compound & symmetry & method & B$_{0}$ [GPa] \\
\hline
Ni$_{5}$Ti$_{3}$Hf$_{2}$P$_{5}$ & P-6, No. 174 & ML-r2SCAN & 194 \\
Zr$_{6}$Ti$_{7}$Si$_{8}$Mo$_{2}$PdW$_{4}$ & P2$_{1}$/m, No. 11 & ML-r2SCAN & 179 \\
HfU$_{3}$Rb$_{2}$O$_{12}$ & R-3m, No. 166 & ML-r2SCAN & 80 \\
InPd$_{3}$Sc$_{4}$ & R-3m, No. 166 & ML-r2SCAN & 106 \\